Estimates from a network trained on simulations for materials that may not exist (not first-principles results):

Cr3Ge/cadmium selenide (000-1) interface / ML-r2SCAN / areal energy density of the interface: 1.4 J m⁻²
CaZn(CN2)2 (Ccce) / ML-r2SCANh (remark: without LO-TO splitting) / highest phonon wavenumber at q = 0 (without LO–TO splitting): 2231 1/cm